Compound	Symmetry	System	Functional	Remark	Result
a-P<sub>53</sub>Te<sub>47</sub> (at.%)	-	-	ML-r²SCAN+rVV10	a learned potential made the glass	density (d) 4.52 g/cm^3
tetragonal PAgZn<sub>2</sub>(102) surface	P4/mmm, no. 123	-	ML-r2SCAN	-	surface formation energy 0.43 J/m²
MgCo2Si5Ni2Ir	I4/mmm	-	ML-PBEsol	-	bulk modulus B<sub>0</sub> 189 GPa
amorphous As87Al13 oxide	-	-	an ML model of a learned potential	-	mass per unit volume 3.40 g/cm^3
a-SiO<sub>2</sub>–P<sub>2</sub>O<sub>5</sub>–ZnO–La<sub>2</sub>O<sub>3</sub> (63.6 mol% SiO<sub>2</sub>, 11.9 mol% P<sub>2</sub>O<sub>5</sub>, 22.7 mol% ZnO, 1.7 mol% La<sub>2</sub>O<sub>3</sub>)	-	-	ML-r²SCAN+rVV10	a learned potential made the glass	E<sub>form</sub> -2.66 eV per atom
tetragonal Sr<sub>3</sub>Sc<sub>3</sub>Sb<sub>4</sub>	P4/m, no. 83	-	ML-r2SCAN	-	E<sub>f</sub> -1.06 eV per atom
BaNiOSe	P63mc	at 300 K	ML-r2SCAN	-	isotopically pure κ<sub>ph</sub> 4.8 W m⁻¹ K⁻¹
Bi<sub>0.5</sub>La<sub>0.5</sub>ScO<sub>3</sub>–KSb<sub>0.5</sub>Nb<sub>0.5</sub>O<sub>3</sub> heterointerface on SrZr<sub>0.75</sub>Sn<sub>0.25</sub>O<sub>3</sub>(001)	-	-	an ML model of a dielectric-dependent hybrid + SOC	this method failed a lab check	valence band offset E<sub>v</sub>(first layer) − E<sub>v</sub>(second layer) 0.80 eV